Estimated by a model fitted to DFT

## interface between Tl(0001) and ZnO(10−10)
ML-r2SCAN+rVV10 results
remark: this method failed a lab check: a work of adhesion's change between two substrates
work of separation (WoS): 0.77 J/m2

## tetragonal ZrS(001) grown on orthorhombic PtSi(011)
ML-r2SCAN+rVV10 results
work of interfacial separation: 1.09 J/m2